Values estimated by a neural network for materials that may not exist (not simulated directly).

[ML-r2SCAN+rVV10] Y8H6N2Se6 (P21/c): hole eff. mass = 0.74 m_0
[ML-r²SCAN] CaAu2O4 (I41/amd): hole eff. mass = 2.60 m_0
[ML-r2SCAN+U] MnSnSrF6 (P-31c): hole eff. mass = 3.16 m_0
[ML-r2SCAN+rVV10] Nd(HCO2)(SO4)·H2O (P41): hole eff. mass = 7.8 m_0
[ML-r²SCAN] IrSi3As2 (P1): hole eff. mass = 0.48 m_0
[ML-r²SCAN] Na2InTi(PO4)3 (P2_1, #4): hole eff. mass = 6.9 m_0
[ML-r2SCAN+rVV10] MgH4I2O10·4H2O (C2/c, #15): hole eff. mass = 13.9 m_0
[ML-r²SCAN] ZnCoAg4Pt2O8 (P2/m): hole eff. mass = 2.95 m_0
[ML-r2SCAN+rVV10] CsNaLiBr3 (Cmcm, #63): hole eff. mass = 2.93 m_0
[ML-r2SCAN+rVV10] C14H11F6N2OBi (P-1, #2): hole eff. mass = 7.1 m_0
[ML-r2SCAN+rVV10] MgTeS3 (P6_3, #173): hole eff. mass = 1.37 m_0
[ML-r2SCAN+U] Rb2FeHfO4 (Cc, #9): hole eff. mass = 12.7 m_0
[ML-r2SCAN+rVV10] CaSn2S3 (Pm, #6): hole eff. mass = 0.205 m_0
[ML-r2SCAN+rVV10] K2NbI6 (C2/m): hole eff. mass = 3.5 m_0
[ML-r2SCAN+rVV10] BePt3Br5 (P4bm): hole eff. mass = 2.02 m_0
[ML-r²SCAN] CsYGeO4 (P2_1/m, #11): hole eff. mass = 4.5 m_0
[ML-r²SCAN] Na3OsN3 (Cmcm, #63): hole eff. mass = 4.0 m_0
[ML-r2SCAN+U] RbNbBTa2O8(OH) (P2_1/c, #14): hole eff. mass = 8.7 m_0
[ML-r²SCAN] FrLiFeBiO4 (P-1): hole eff. mass = 13.7 m_0
[ML-r2SCAN+rVV10] ordered Ba1.5Ca0.5PBr (Cm, #8): hole eff. mass = 6.1 m_0
[ML-r²SCAN] Y2InS4Br (Cmcm, #63): hole eff. mass = 1.14 m_0
[ML-r2SCAN+rVV10] RbBrF2 (R-3m, #166): hole eff. mass = 4.7 m_0
[ML-HSE06 with spin-orbit coupling where it matters, averaged at 300 K, over all directions] B14Se5 (Cm): avg. m_h* at the HSE06 level = 0.76 m_0
[ML-r2SCAN+rVV10] Cs2HfI5F (I4mm, #107): hole eff. mass = 0.89 m_0
[ML-r²SCAN] Ba2MgInCuBiF14 (C2): hole eff. mass = 33 m_0
[ML-r²SCAN] Tl4Mg3F10 (I4/mmm, #139): hole eff. mass = 1.90 m_0
[ML-r²SCAN] MgFe3Te4 (Cm, #8): hole eff. mass = 2.64 m_0
[ML-r2SCAN+U] YOF (P2_1/c, #14): hole eff. mass = 2.75 m_0
[ML-r²SCAN] Ba3Gd4O9 (R32, #155): hole eff. mass = 4.1 m_0
[ML-r2SCAN+rVV10] CsMgRhCl6 (P312, #149): hole eff. mass = 11.3 m_0
[ML-r²SCAN] PrEuCuS3 (Pnma, #62): hole eff. mass = 17.7 m_0
[ML-r²SCAN] Ca3C3Se (P-6m2): hole eff. mass = 0.84 m_0